Estimated by a model fitted to DFT

{"formula": "hexagonal Co (0001) on a SrAgP (0001) substrate", "xc": "ML-r²SCAN+rVV10", "remark": "this method failed a lab check: work of separation", "work of separation [J/m²]": 2.26}
{"formula": "TiTc (100) on an Ir₂P (100) substrate", "xc": "ML-r²SCAN+rVV10", "work of separation [J/m²]": 5.4}
{"formula": "NbRh₃ (100) on a ZrC (100) substrate", "xc": "ML-r²SCAN+rVV10", "work of separation [J/m²]": 3.19}
{"formula": "Nb (100) on a MgB₂ (101̄0) substrate", "xc": "ML-r²SCAN+rVV10", "work of separation [J/m²]": 6.43}